To the reader: each result here is what a machine-learned model estimates the named functional would give, not a calculation or measurement. Some random noise has been added.

In this work, the work of adhesion (energy per area to part the interface into relaxed surfaces, leaving the impurity where the energy is lower) for the TiN(001)/Al2O3(0001) (corundum structure) junction incorporating 1.1e15 chlorine atoms per square centimetre (remark: not checked against measurements) at the ML-estimated r2SCAN level is 0.3 J/m².
For interstitial manganese at the interface of Si(110) with an overlayer of Sn (remark: an idealized interface), the segregation energy at the ML-estimated r2SCAN level of theory is -1.9 eV.
Note that the ML-estimated r2SCAN segregation energy (final minus initial energy as the dopant leaves the semiconductor interior for the best interface site) for the selenium-on-Si substitution at the interface that Si(111) forms with ZrGe (remark: an idealized interface) is about -1.96 eV.
The segregation energy (best interface site versus semiconductor bulk, negative values favour pile-up) for interstitial tungsten at the interface that Si(110) forms with ScIr (relaxed from COD 1537629) (remark: an idealized interface), according to ML-estimated r2SCAN, is about -1.80 eV.
Entry for B(i)–Br(O) in quartz-type GeO2: ML-estimated HSE06 binding energy (positive if they attract) (between neutral defects) = about -0.4 eV.
The sequential binding energy (energy with which the preformed neutral cluster holds one further neutral interstitial) obtained with ML-estimated HSE06 for the defect in diamond-cubic Ge (Fd-3m) made by adding an interstitial boron atom to a dopant-vacancy complex of composition Se3V is 1.2 eV.
Q: What is the ML-estimated r2SCAN interfacial work of separation (both surfaces relaxed, impurity retained by the one that binds it more strongly) for Zr(0001) bonded to La2O3(0001) (A-type sesquioxide structure) with fluorine at an areal density of 6.5 nm^-2 in between (remark: not checked against measurements)? A: 1.2 J/m².
The ML-estimated r2SCAN functional places the work of separation (relaxed, with the impurity staying on whichever surface gives the lower energy) for the Ti(0001)/Al-terminated Ti2AlC(0001) (211 MAX structure) interface with boron at 1/4 monolayer coverage (remark: not checked against measurements) at about 3.4 J/m².
Density functional theory with ML-estimated r2SCAN+rVV10 puts the relaxed interfacial work of separation for TiN(001) deposited over titanium at an areal density of 2.1 nm^-2 on AlF3(01-12) (rhombohedral trifluoride structure) (remark: this method failed a lab check: a work of adhesion's change between two substrates) at 0.7 J/m².
For the Cu_Ga-N_i associate in beta-gallium oxide, we find the ML-estimated HSE06 binding energy Eb for neutral pair from neutral constituents (> 0 is attractive) to be 2.3 eV.
We consider the a-Al0.6Ti0.4O1.7/Si(001) heterointerface hosting gallium occupying one Si site (remark: an idealized interface; a learned potential made the glass), for which the ML-estimated r2SCAN interfacial dopant segregation energy is -0.37 eV.
